formula & functional & mass density ρ$_m$ [g cm⁻³] \\
\hline
amorphous Ge28Sb7Se65 & an ML model of a learned potential & 4.20 \\
amorphous As44Sc6Ge29Si21 & an ML model of a learned potential & 4.34 \\
melt-quenched amorphous S$_{65}$Ge$_{19}$Ga$_{16}$ & an ML model of a learned potential & 2.85 \\
amorphous Si9As8S69Se14 & an ML model of a learned potential & 2.35 \\
melt-quenched amorphous SiO$_2$-Ta$_2$O$_5$-Y$_2$O$_3$ (20.1 mol% Ta$_2$O$_5$ and 5.7 mol% Y$_2$O$_3$, balance SiO$_2$) & an ML model of a learned potential & 4.05 \\
melt-quenched amorphous GeO$_{1.08}$N$_{0.61}$ & an ML model of a learned potential & 3.85 \\
melt-quenched amorphous SiO$_2$-Al$_2$O$_3$-Sc$_2$O$_3$ (21.7 mol% Al$_2$O$_3$ and 9.9 mol% Sc$_2$O$_3$, balance SiO$_2$) & an ML model of a learned potential & 2.57 \\
melt-quenched amorphous S$_{62}$Sb$_{19}$Se$_{10}$Ga$_9$ & an ML model of a learned potential & 3.63 \\